Learned estimates of DFT results (not calculations)

Within ML-r2SCAN+U shifted to the HSE06 gap, Sr6GaMo3O14 (C2) is found to have a long-wavelength refractive index of 2.49.

Within ML-r2SCAN, LaTb2P3 (P-3m1) is found to have a 12 component of the elastic stiffness tensor in Voigt notation of 42 GPa.

Ni3IrTe8 (C2/m) was studied in ML-r2SCAN+rVV10, where its elastic modulus equals 70 GPa.

Within ML-r2SCAN, Ba2AuCa6 (P-3m1) is found to have an unscreened plasma energy of the conduction electrons of 2.11 eV.

Within ML-r2SCAN+rVV10 with HSE06 band edges, the ScNiSb(100)/NaF(100) heterojunction is found to have a conduction band offset Ec(ScNiSb) − Ec(NaF) of -1.77 eV.

Within ML-r2SCAN, V10Si6N (P-31m) is found to have a spin polarization of the current of -8 %.

Sr3Sb3P4O16F3 (C2/c) was studied in ML-r2SCAN, where its r2SCAN gap without SOC equals 4.20 eV.

Within ML-r2SCAN, La3MgGa2N6 (P-3m1) is found to have a solar absorptance at zero transmittance of 76.8 %.

Within ML-r2SCAN, La3Pd2CuAl3 (P-62m) is found to have a mass density of 6.54 g/cc.

Within ML-r2SCAN, TiNb2Te4Se2 (P3m1) is found to have a Debye temperature TD of 200 K.

BaTi15O31 (R-3) was studied in ML-r2SCAN, where its electron mass parallel to the c-axis equals 5.4 mₑ.

Within ML-r2SCAN, YAuAl (Pnma) is found to have a ratio of absorption cross-section to particle volume for a small sphere suspended in water at wavelengths of 700 to 1350 nm of 5.70 μm²/μm³.

Within ML-r2SCAN, Li2FeSe2 (P21/m) is found to have a mass density of 3.81 g/cc.

Y3TiMn2Sn3 (P-62m) was studied in ML-r2SCAN, where its 33 component of the elastic stiffness tensor in Voigt notation equals 119 GPa.

A Zr substitutional on Sc in CaAgScS3 (P21/m) (at the allowed chemical potentials that minimize its formation energy) was studied in ML-r2SCAN with HSE06 band edges (remark: further charges may be stable), where its ΔEf(q = 0) with the Fermi energy at the VBM equals 1.14 eV.

K3ThF7 (Cm) was studied in ML-r2SCAN shifted to the HSE06 gap, where its direct contribution to the absorption coefficient at 589 nm equals 0.0 per μm.